Estimates, from a fitted model

Columns: ML-estimated κ_L [W/mK]; ML-estimated thermal conductivity λ [W/(m K)]; ML-estimated Debye temperature θ_D [K]; ML-estimated melting temperature T_m [K]; ML-estimated compression modulus [gigapascals]
Ca₀.₉₈Fe₂.₄Ni₁.₆Sb₁₂.₀₈ | 1.4 1.37 271 1043 83
Ba₃GaSb₃ | 0.8 0.86 182 1342 30.6
Sr₃GeS (Pnma) | 1.1 0.80 259 1625 39.4
InPd₃S₄ | 5.3 4.69 247 1220 105
Ca₃GaP₃ (Cmce) | 2.4 2.43 377 1577 56
SrAgSn | 1.4 18.2 217 1254 47.0
OsSi₃ | 11 21.4 463 1649 188
PrSc₀.₈₀₇₅Pt₀.₁₄₂₅Sb | 3.2 2.50 234 1887 70
HfSi2Sn2 | 7.0 23.4 317 1228 97
Be₀.₀₄Cd₀.₉₆SnAs₂ | 4.8 4.53 229 950 58
Cd₀.₆₂Fe₀.₃₈S | 3.3 2.41 234 1347 59
Eu₂Sb₂Cd (P6₃/mmc) | 0.55 1.00 189 1373 40.3
Ag₂HgGeTe₄ | 0.40 0.67 151 847 42.4
LiEuSn | 2.2 2.46 226 1249 33.7
CoCrSb | 4.6 6.3 343 1413 123
Gd₀.₇Dy₀.₃ | 2.8 6.5 175 1472 38.3